Machine-learning estimates, not calculations

According to surrogate HSE06, a Ge–Cu defect pair (Ge_In–Cu_i) in cubic In2O3 (remark: shallow levels aren't counted) has a (3+/2+) CTL below the CBM of 1.49 eV. At the ML-predicted HSE06 level, Ga on Cu's site next to interstitial Cr in Cu2O [Pn-3m] shows a complex binding energy for Ga_Cu⁰ + Cr_i¹⁺ → (Ga_Cu-Cr_i)¹⁺ (> 0 is attractive) of 0.36 eV. According to ML-estimated HSE06, a Na–Zr defect pair (Na_Hf–Zr_Hf) in m-HfO2 has a complex binding energy for Fermi energy at mid-gap (> 0 is attractive) of 0.07 eV. According to estimated HSE06, C diffusing interstitially in Si2N2O [Cmc21] (orthorhombic, neutral charge state) has a migration barrier of 1.96 eV. At the ML-predicted r²SCAN level, Sb migration by the interstitial mechanism in LaAlO3 [R-3c] (rhombohedral, charge -1) shows a migration barrier of 0.84 eV. At the ML-estimated HSE06 level, Fe on Ga's site next to La on Ga's site in wurtzite GaN [P63mc] shows a complex binding energy for neutral defects (> 0 is attractive) of 0.13 eV. According to surrogate HSE06, a Ca–Mn defect pair (Ca_Y–Mn_i) in cubic Y2O3 [Ia-3] has a complex binding energy for Ca_Y¹⁻ + Mn_i⁰ → (Ca_Y-Mn_i)¹⁻ (> 0 is attractive) of 0.19 eV. According to ML-r²SCAN, Si diffusing interstitially in Al2O3 [C2/m] (θ-phase, 2- charge state) has a migration barrier of 0.86 eV. At the ML-HSE06 level, the complex formed by arsenic at the silicon position and manganese at the carbon position in 3C-carborundum shows a complex binding energy for Fermi energy at the conduction band edge (> 0 is attractive) of 0.82 eV. According to ML-estimated HSE06, N on O's site next to Re on Zr's site in monoclinic ZrO2 [P21/c] (remark: shallow levels aren't counted) has a (0/1−) CTL above the VBM of 4.12 eV. According to ML-predicted HSE06, a Mg–N defect pair (Mg_Zn–N_O) in wurtzite ZnO [P63mc] has a complex binding energy for neutral defects (> 0 is attractive) of 0.01 eV. According to surrogate HSE06, a Be–Nb defect pair (Be_Si–Nb_Si) in zircon-type ZrSiO4 has a complex binding energy for Be_Si²⁻ + Nb_Si¹⁻ → (Be_Si-Nb_Si)³⁻ (> 0 is attractive) of -0.37 eV.